Rough figures, taken from calculations and perturbed at random

GaN (P63mc), Ru migration by the interstitial mechanism, wurtzite, charge +2 by approximate HSE06 hybrid DFT (remark: At the highest saddle the closed shell isn't the lowest electronic state; If the spin changes on the way, to 2 unpaired electrons, the barrier in r2SCAN could be as low as 2.25 eV; If the spin changes on the way, to 2 unpaired electrons, the barrier in HSE06 could be as low as 2.46 eV) => E_mig within the (0 0 1) plane 2.6 eV
cubic C (Fd-3m, cubic), migration of the arsenic interstitial, diamond-cubic, q=-1 by approximate r2SCAN meta-GGA (remark: The program warned of excitonic_instability at the lowest form or on the highest hop, so an electronic state may not be the lowest; At the highest saddle the closed shell isn't the lowest electronic state; If the spin changes on the way, to 2 unpaired electrons, the barrier in r2SCAN could be as low as 7.31 eV; If the spin changes on the way, to 2 unpaired electrons, the barrier in HSE06 could be as low as 7.57 eV) => three-dimensional migration energy 7.69 eV
monoclinic ZrO2, (Y_Zr + Al_Zr) complex by approximate HSE06 hybrid DFT (remark: the host may rearrange around Al_Zr–Y_Zr(0); the host may rearrange around Al_Zr(+1)) => binding energy of the complex (Al_Zr (q = +1) + Y_Zr (q = -1) -> (Al_Zr–Y_Zr) (q = 0), > 0 is attractive) 2.02 eV
cubic In2O3, (C_O + C_O) complex by approximate HSE06 hybrid DFT (remark: a level of C_O–C_O may be missing) => binding energy of the complex (C_O (q = +2) + C_O (q = +2) + 2 e⁻ -> (C_O–C_O) (q = +2), > 0 is attractive) 5.07 eV
monoclinic HfO2 (P21/c), C on O's site next to interstitial F by approximate HSE06 hybrid DFT (remark: C_O–F_i(+5) can rearrange into a lower defect; C_O–F_i(+5) may not be converged; C_O–F_i(+4) can rearrange into a lower defect; C_O–F_i can rearrange into a lower defect) => (5+/4+) level's depth below the conduction band minimum 4.72 eV
alpha-Al2O3, (V_O + Hf_Al) complex by approximate HSE06 hybrid DFT => (3+/2+) level's depth below the conduction band minimum 5.57 eV
4H-SiC (P63mc), vanadium (V, which isn't a vacancy) on Si's site next to a vacancy of Si by approximate HSE06 hybrid DFT (remark: vanadium_Si–v_Si(0) can rearrange into a lower defect; vanadium_Si–v_Si can rearrange into a lower defect; v_Si can rearrange into a lower defect) => binding energy of the complex (neutral pair from neutral constituents, > 0 is attractive) 1.08 eV
MgO (Fm-3m), Li on Mg's site next to Li on Mg's site by approximate HSE06 hybrid DFT => binding energy of the complex (neutral pair from neutral constituents, > 0 is attractive) 0.71 eV
β-Ga2O3 (C2/m, monoclinic), (Ca_Ga + Al_Ga) complex by approximate HSE06 hybrid DFT => binding energy of the complex (Al_Ga (q = 0) + Ca_Ga (q = +1) -> (Al_Ga–Ca_Ga) (q = +1), > 0 is attractive) 0.25 eV
diamond cubic Si (Fd-3m, cubic), (Fe_i + C_Si) complex by approximate HSE06 hybrid DFT => binding energy of the complex (neutral pair from neutral constituents, > 0 is attractive) -0.42 eV
wurtzite AlN, (V_Al + Mg_Al) complex by approximate HSE06 hybrid DFT (remark: Mg_Al–v_Al can rearrange into a lower defect; v_Al can rearrange into a lower defect) => binding energy of the complex (Mg_Al (q = -1) + V_Al (q = 0) -> (Mg_Al–V_Al) (q = -1), > 0 is attractive) 0.08 eV
α-quartz SiO2, (V_O + C_Si) complex by approximate HSE06 hybrid DFT (remark: some electrons of C_Si(-2) may be the host's own; the host may rearrange around C_Si(-2)) => binding energy of the complex (C_Si (q = -2) + V_O (q = 0) -> (C_Si–V_O) (q = -2), > 0 is attractive) 1.74 eV